Compound & Space group & System & Functional & Remark & Result \\
\hline
Ce(001) on ZrO2(001) (baddeleyite structure) & - & - & ML-r2SCAN+rVV10 with HSE06 band edges & - & electron barrier 0.76 eV \\
SnMgSe3 & P-31c, trigonal & (10-12) surface & ML-r2SCAN+rVV10 & - & ionization potential 5.96 eV \\
PtFeSbO6 & P-31c, trigonal & (10-11) surface, from the bulk band edges & ML-HSE06 & - & ionization potential 7.89 eV \\
PdBe4Co & Cmcm, orthorhombic & - & ML-PBEsol & - & shear modulus 104 GPa \\
Cu8ZrSe7S8 & Cm, monoclinic & - & ML-HSE06 & - & predicted band gap 0.00 eV \\
NiAl(110) on Pd2Si(0001) (Fe2P structure) & - & - & ML-r2SCAN+rVV10 & this method failed a lab check & work of separation 2.87 J/m² \\
CsBrCl2 & R-3m, rhombohedral & - & ML-r2SCAN+rVV10 & - & mean electron mass 1.38 electron masses \\
W2HfO8 & P2_13, cubic & - & ML-r²SCAN & - & electronic permittivity by r2SCAN 3.36 \\
In0.25Al0.75N/Al0.0625Ga0.9375N on GaN(0001) & - & - & ML-HSE06 + spin-orbit coupling & this method failed a lab check & electron barrier from the first layer into the second 0.00 eV \\
P dissolved in Pt at 550 K & - & - & ML-r²SCAN & - & free energy of segregation to grain boundaries -1.45 eV \\
LaSe2 & P2_1/c, monoclinic & nitrogen atom occupying a selenium lattice site, under the most favorable growth conditions for the defect & ML-r2SCAN+rVV10 with HSE06 band edges & further charges may be stable & formation energy with Fermi level in mid gap 3.27 eV \\
amorphous Al82Te18 oxide & - & - & ML-r2SCAN with HSE06's shift & a learned potential made the glass; this method failed a lab check & predicted Tauc gap 4.36 eV \\